Properties predicted by machine learning for known or invented materials.

We ran an ML model of a dielectric-dependent hybrid+SOC on the β-AlIn$_{0.25}$Ga$_{0.75}$O$_3$/β-(Al$_{0.75}$In$_{0.25}$)$_2$O$_3$ heterojunction on a (−201) β-Al$_{0.75}$Ga$_{1.25}$O$_3$ substrate (remark: this method failed a lab check) and found that its electron barrier from the first layer into the second is 0.34 eV.